## LiGa<sub>6</sub>Si(110) surface (space group Imm2, No. 44), from the bulk band edges
ML-HSE06 results
ionization potential (IP): 4.71 eV

## Bi2SeS2 (space group C2/m), (11-2) surface, from the bulk band edges
ML-HSE06 results
ionization potential (IP): 5.70 eV

## C<sub>4</sub>H<sub>4</sub>O<sub>4</sub> (space group Pc, No. 7)
ML-r²SCAN results
optical permittivity ε<sub>opt</sub>: 2.67

## V<sub>2</sub>NiGe (space group P2<sub>1</sub>/m, No. 11)
ML-r²SCAN results
K<sub>0</sub>: 165 GPa

## K<sub>2</sub>CS<sub>3</sub>(110) surface (space group C2/c, No. 15), from the bulk band edges
ML-HSE06 results
ionization potential (IP): 5.03 eV

## Li<sub>3</sub>InHfTe<sub>5</sub> (space group P2<sub>1</sub>/m, No. 11)
ML-r²SCAN results
heat of formation: -0.93 eV per atom

## Be<sub>2</sub>GeSiP<sub>4</sub> (space group I-4, No. 82), O dopant on a P site (O<sub>P</sub>)
ML-r2SCAN with HSE06 band edges results
remark: further charges may be stable
(−1/0) charge transition level above the VBM: 1.18 eV

## CuPdS3F3 (space group R-3)
ML-r²SCAN results
m<sub>e</sub>*: 1.62 m_e

## Ru<sub>2</sub>MoGa(110) surface (space group Fm-3m, No. 225)
ML-r²SCAN results
surface energy per unit area: 1.90 J/m2

## TlErP2Se6 (space group P21)
ML-HSE06 results
optical permittivity ε<sub>opt</sub>: 6.99

## amorphous Ti<sub>0.46</sub>La<sub>0.39</sub>Lu<sub>0.15</sub>O<sub>x</sub>
ML-r2SCAN+rVV10 results
remark: a learned potential made the glass
formation energy per atom (E<sub>form</sub>): -3.61 eV per atom

## Sb<sub>3</sub>Sr/amorphous silica
ML-r²SCAN results
remark: a learned potential made the glass; this method failed a lab check
metal gate effective work function: 3.33 eV

## Zr<sub>2</sub>CoIrAs<sub>2</sub> (space group Pm, No. 6)
ML-HSE06 results
estimated energy gap: 1.60 eV

## Ba<sub>2</sub>CaP<sub>2</sub> (space group Ibam, No. 72)
ML-HSE06 results
optical permittivity ε<sub>opt</sub>: 6.89

## SiGe–amorphous Zr<sub>0.5</sub>Sn<sub>0.5</sub>O<sub>1.45</sub>N<sub>0.36</sub> interface
ML-r2SCAN with hybrid band edges results
remark: a learned potential made the glass; this method failed a lab check
conduction-edge offset (Zr<sub>0.5</sub>Sn<sub>0.5</sub>O<sub>1.45</sub>N<sub>0.36</sub> relative to SiGe): 0.24 eV

## Sn<sub>2</sub>GeO<sub>6</sub>(031) surface (space group P2<sub>1</sub>2<sub>1</sub>2, No. 18)
ML-r²SCAN results
ionization potential (IP): 7.47 eV

## LaBiO3 (space group C2/m)
ML-r²SCAN results
optical permittivity ε<sub>opt</sub>: 4.70

## nickel(001) on a X1 oxyorthosilicate-type lanthanum oxyorthosilicate (100) substrate
ML-r2SCAN+rVV10 with HSE06 band edges results
n-type Schottky barrier height: 2.67 eV

## YTmLuFeN<sub>4</sub> (space group P-1, No. 2), 300 K
ML-r²SCAN results
isotopically pure lattice thermal conductivity: 8.6 W m-1 K-1

## amorphous In<sub>0.88</sub>Sn<sub>0.08</sub>Ba<sub>0.04</sub>O<sub>x</sub>
ML-r2SCAN+rVV10 results
remark: a learned potential made the glass
mass per unit volume: 6.78 g/cm³

## Cs6Mn3Se6S2O (space group C2/m)
ML-r²SCAN results
heat of formation: -1.22 eV per atom

## Li<sub>4</sub>ZrF<sub>8</sub> (space group C222, No. 21)
ML-r²SCAN results
m<sub>e</sub>*: 16.8 m_e

## titanium trisulfide monolayer/aluminum(111) interface
ML-r2SCAN+rVV10 results
unrelaxed W<sub>sep</sub>: 1.41 J/m2

## RhAu3Sb2 (space group Pm), (111) surface
ML-r2SCAN+rVV10 results
work function: 4.76 eV

## BeSiN<sub>2</sub> (space group Pna2<sub>1</sub>, No. 33)
ML-r²SCAN results
average linear thermal expansion coefficient at 300 K: 3.4 ppm/K

## LaZnNiGe<sub>3</sub>C (space group Cmm2, No. 35)
ML-r²SCAN results
remark: without LO-TO splitting
highest Γ-point phonon frequency: 810 cm-1

## Zn<sub>4</sub>V<sub>2</sub>O<sub>9</sub> (space group P-3c1, No. 165)
ML-r²SCAN results
estimated energy gap: 1.74 eV

## CaSiO<sub>3</sub> (space group C2/c, No. 15), H in an interstitial position (H<sub>i</sub>)
an ML model of the study of a defect (r2SCAN, against HSE06's band edges) results
remark: further charges may be stable
formation energy of the defect with the Fermi level at mid-gap, under growth conditions that favour it: 1.10 eV

## Tl<sub>2</sub>UO<sub>2</sub>S<sub>2</sub> (space group C2/m, No. 12)
ML-r2SCAN+rVV10 results
effective hole mass: 1.13 m_e

## zinc chloride (100) (Pna2<sub>1</sub>) on Bi<sub>2</sub>Al<sub>4</sub>O<sub>9</sub>(100) (Pbam)
ML-r2SCAN+rVV10 with HSE06 band edges results
valence band offset (ZnCl<sub>2</sub> relative to Bi<sub>2</sub>Al<sub>4</sub>O<sub>9</sub>): -0.85 eV

## amorphous C<sub>0.64</sub>Si<sub>0.26</sub>Al<sub>0.1</sub> (density 2.802 g/cm³)
ML-r2SCAN+rVV10 results
remark: a learned potential made the glass
modulus of elasticity: 279 GPa

## Ba<sub>4</sub>HfO<sub>6</sub> (space group R-3c, No. 167)
ML-r²SCAN results
remark: without LO-TO splitting
highest Γ-point phonon frequency: 579 cm-1